Formula; Space group; Functional; m_h [m_e]
Cr₂NiO₆; P1̄; ML-r2SCAN+U; 4.5
GaMgLa₃S₇; P6₃; ML-DFT-r2SCAN; 1.29